Surrogate-model predictions

According to ML-estimated HSE06 hybrid DFT, a pair made of titanium replacing hafnium and a copper interstitial in m-hafnium oxide (remark: shallow levels aren't counted) has a transition level above valence band (+3/+2) of 0.71 eV.

According to ML-estimated HSE06 hybrid DFT, a pair made of chlorine replacing nitrogen and a native nitrogen interstitial in 2H-aluminum nitride (remark: shallow levels aren't counted) has a transition level below conduction band (+3/+2) of 5.09 eV.